| crystal | space group | method | predicted energy band gap [eV] |
|---|---|---|---|
| LaP2O2N3 | P21/c | ML-r2SCAN meta-GGA | 3.98 |